Machine-learning estimates, not calculations

1. LaGa2(0001) covered by diiron boride (001): ML-predicted r2SCAN+rVV10 work of separation 3.22 J m-2